Surrogate-model predictions

ML-predicted HSE06 gives a Ni interstitial beside a N atom occupying an O site in monoclinic HfO2 in P21/c an energy lowering upon pairing, N_O(+3) + Ni_i(+2) → N_O–Ni_i(+5) of -0.75 eV.
ML-HSE06 predicts that silicon replacing a carbon atom next to a copper interstitial in 4H-SiC has a binding energy associated with Si_C(+1) + Cu_i(+1) → Si_C–Cu_i(+2) of 0.2 eV.